{"formula": "rhombohedral Sr3PdBiS6", "sg": "R-3c, rhombohedral", "xc": "ML-DFT (r2SCAN)", "shear modulus [GPa]": 26}
{"formula": "Y2Zn11Ni2PdPt", "sg": "R-3m", "xc": "ML-DFT (r2SCAN)", "shear modulus [GPa]": 46}
{"formula": "monoclinic V4OsW2Br", "sg": "Cm, monoclinic", "xc": "ML-DFT (r2SCAN)", "shear modulus [GPa]": 68}
{"formula": "tetragonal Sc3ZrN4", "sg": "I4/mmm, tetragonal", "xc": "ML-DFT (r2SCAN)", "shear modulus [GPa]": 178}
{"formula": "trigonal Tb3Ta2In2Bi2S9", "sg": "P-3m1, trigonal", "xc": "ML-r2SCAN+rVV10", "shear modulus [GPa]": 19}
{"formula": "orthorhombic BeCoB5C", "sg": "Pnma, orthorhombic", "xc": "ML-DFT (r2SCAN)", "shear modulus [GPa]": 181}
{"formula": "KCd4BiAs4", "sg": "P2/m", "xc": "ML-r2SCAN+rVV10", "shear modulus [GPa]": 22}
{"formula": "tetragonal Ta16Ni3Si4", "sg": "P422, tetragonal", "xc": "ML-r2SCAN+rVV10", "shear modulus [GPa]": 124}
{"formula": "Na8Mg4NiGeH4", "sg": "I4/mmm", "xc": "ML-DFT (r2SCAN)", "shear modulus [GPa]": 14}
{"formula": "Cd9Te8", "sg": "P4mm", "xc": "ML-DFT (r2SCAN)", "shear modulus [GPa]": 12}
{"formula": "tetragonal La4NbGeC2S4N2", "sg": "I4/mmm, tetragonal", "xc": "ML-DFT (r2SCAN)", "shear modulus [GPa]": 51}
{"formula": "orthorhombic Sr4Ga3Ge", "sg": "Pmm2, orthorhombic", "xc": "ML-r2SCAN+rVV10", "shear modulus [GPa]": 24}